monoclinic Zr2LaHf2As4 (C2/m, monoclinic) by ML-HSE06 hybrid DFT => estimated energy band gap 0.00 eV
triclinic Tb3Gd6Bi6Cl3O20 (P-1, triclinic), T/K = 300 by ML-r2SCAN meta-GGA => isotopically pure lattice thermal conductivity 2.38 W/(m·K)
tetragonal Ag2Ti2Sb2O (I4/mmm, tetragonal) by ML-r2SCAN+rVV10 => estimated energy band gap 0.00 eV
interface between Tl (0001) and La2SiO5 (−101) by ML-r2SCAN+rVV10 with HSE06 band edges => E_c − E_F at the interface 2.53 eV
tetragonal ScMn4Al7Fe3O22 (P4_2/m, tetragonal) by ML-r2SCAN+U and HSE06 => clamped-ion dielectric permittivity ε(∞) 4.25
orthorhombic Ba5Ca6AgSb7Os (Pnc2, orthorhombic) by ML-r2SCAN+rVV10 => m_e* 0.97 m_0
Ag (111)/KAuO2 (010) contact by ML-r2SCAN+rVV10 with HSE06 band edges (remark: this method failed a lab check) => E_c − E_F at the interface 1.82 eV
RhGe/3C-SiC (110) contact by ML-r2SCAN with HSE06 band edges (remark: this method failed a lab check) => E_c − E_F at the interface 0.69 eV